Estimated by a model fitted to DFT

| compound | symmetry | case | theory | remark | result |
|---|---|---|---|---|---|
| o-HfO2 | Pca21 | vacancy–copper defect pair (V(O)–Cu(i)) | ML-estimated HSE06 | shallow levels aren't counted | trap level E_t − E_v (3+/+) 3.25 eV |
| Si-I | - | palladium–fluorine defect pair (Pd(Si)–F(i)) | surrogate HSE06 | shallow levels aren't counted | trap level E_t − E_v (0/-) 0.87 eV |
| quartz (SiO2) | P3221 | silver–vacancy defect pair (Ag(Si)–V(O)) | ML-estimated HSE06 | shallow levels aren't counted | trap level E_t − E_v (2-/3-) 5.88 eV |
| HfZrO4 | Pc | C on O's site next to Sr on Hf's site, an ordered alloy | ML-predicted HSE06 | shallow levels aren't counted | trap level E_t − E_v (2-/4-) 3.9 eV |
| α-Al2O3 | R-3c | Fe on Al's site next to Si on Al's site | surrogate HSE06 | shallow levels aren't counted | trap level E_t − E_v (2+/+) 0.69 eV |
| monoclinic ZrO2 | P21/c | calcium–tungsten defect pair (Ca(Zr)–W(Zr)) | ML-estimated HSE06 | shallow levels aren't counted | trap level E_t − E_v (3+/2+) 0.21 eV |
| beta-Ga2O3 | - | chlorine–lithium defect pair (Cl(O)–Li(Ga)) | ML-estimated HSE06 | shallow levels aren't counted | trap level E_t − E_v (0/-) 1.33 eV |
| hexagonal La2O3 | - | hydrogen–sodium defect pair (H(i)–Na(i)) | estimated HSE06 | shallow levels aren't counted | trap level E_t − E_v (2+/0) 3.21 eV |